ML estimates for materials that may not exist (not simulated directly)

With ML-r²SCAN, we obtain for BeY$_3$Ge$_3$ [C2/m] a shear modulus G of 61 GPa.

Calculations on In$_8$Cd$_4$ZnSe$_{16}$S [P$\bar{4}$m2] with ML-r²SCAN+rVV10 yield a shear modulus G of 18.2 GPa.

With ML-r²SCAN, we obtain for Ni$_3$NbZr$_2$Si$_4$ [P$\bar{4}$m2] a shear modulus G of 90 GPa.

With ML-r²SCAN, we obtain for K$_2$Re(H$_2$O$_2$)(CN)$_4$ [C2/c] a shear modulus G of 8.0 GPa.

Calculations on NaAgCdSiO4 [Pc] with ML-r²SCAN yield a shear modulus G of 21.8 GPa.

With ML-r²SCAN, we obtain for Y$_3$Ge$_4$Pt$_6$Au$_7$ [P6$_3$/m] a shear modulus G of 31.8 GPa.

Calculations on In$_5$Ca [Immm] with ML-r²SCAN yield a shear modulus G of 11.3 GPa.

With ML-r²SCAN, we obtain for Pd$_9$Bi$_2$ScY$_2$La$_6$ [P4/mmm] a shear modulus G of 22.2 GPa.